A machine-learned model estimated all of the following values to approximate the stated functional; they are not calculations or measurements. Some random noise has been added.

Method: ML-estimated r2SCAN; property: interface segregation energy; structure: Ru at an interstitial site at the plane of contact between Hf5Si3 and silicon(111) (remark: an idealized interface); value: -2.9 eV.
The minimum segregation energy (interface minus semiconductor interior, at the most favourable site) for the F_i defect placed at the bismuth-on-silicon(111) interface (remark: an idealized interface), according to ML-estimated r2SCAN, is -2.3 eV.
We report the ML-estimated r2SCAN solute segregation energy (energy with the dopant at its preferred interface site less that with it in the semiconductor) for a substitutional Be atom at the interface of niobium on germanium(111) (remark: an idealized interface) as -1.0 eV.
Turning to an interstitial Hf atom at an interface site in the Ta2Co (relaxed from COD 1524529)/silicon(001) stack (remark: an idealized interface), the ML-estimated r2SCAN segregation energy per atom (most stable interface position minus a position inside the semiconductor) amounts to -2.5 eV.
Going by ML-estimated r2SCAN, the best-site segregation energy for substitutional Ga located at the silicon(001)/zirconium digermanide boundary (remark: an idealized interface) should be -0.8 eV.
For one Hf atom in an interstitial position at the junction of platinum monogermanide and silicon(001) (remark: an idealized interface), the interfacial segregation energy (energy at the preferred interface site, taking the semiconductor interior as zero) expected from ML-estimated r2SCAN is -3.02 eV.
Estimated interfacial dopant segregation energy for C at a site normally held by Si at the interface between C49-TiSi2 and SiGe(110) (remark: an idealized interface) (ML-estimated r2SCAN): -0.9 eV.
The ML-estimated r2SCAN segregation energy (energy change on moving the dopant from inside the semiconductor to its most stable interface site) for interstitial Pd sitting between the tantalum disilicide (CrSi2 type) film and the germanium(111) surface (remark: an idealized interface) is about -2.0 eV.
When substitutional As at the junction of copper (fcc) and silicon(110) (remark: an idealized interface) is treated with ML-estimated r2SCAN, the interfacial segregation energy (energy at the preferred interface site, taking the semiconductor interior as zero) is about -0.5 eV.
Note that the ML-estimated r2SCAN segregation energy (dopant energy at the best interface site minus that inside the semiconductor) for the Au interstitial at the interface that silicon(110) forms with niobium diboride (remark: an idealized interface) is about -2.62 eV.
For the ScPd/germanium(001) interface with a single W interstitial (remark: an idealized interface), we find the ML-estimated r2SCAN dopant segregation energy (positive if the dopant prefers the semiconductor interior to every interface site) to be about -2.97 eV.
Going by ML-estimated r2SCAN, the segregation energy for an extra Li atom between lattice sites at the interface of SiGe(001) with an overlayer of HfGe (remark: an idealized interface) should be -0.6 eV.
Evaluating the segregation energy for the N_Si substitutional defect at the SiGe(110) face beneath a layer of platinum (remark: an idealized interface) with ML-estimated r2SCAN gives -1.4 eV.
For reference, the ML-estimated r2SCAN segregation energy (final minus initial energy as the dopant leaves the semiconductor interior for the best interface site) for the titanium carbide (rock salt)/germanium(111) interface with a substitutional Ga atom (remark: an idealized interface) is about -0.2 eV.
Within the ML-estimated r2SCAN approximation, the dopant segregation energy (best interface site relative to the semiconductor interior, negative if the interface is preferred) for the Pd_i defect at the silicon(110) face beneath a layer of gold (remark: an idealized interface) takes the value about -1.0 eV.
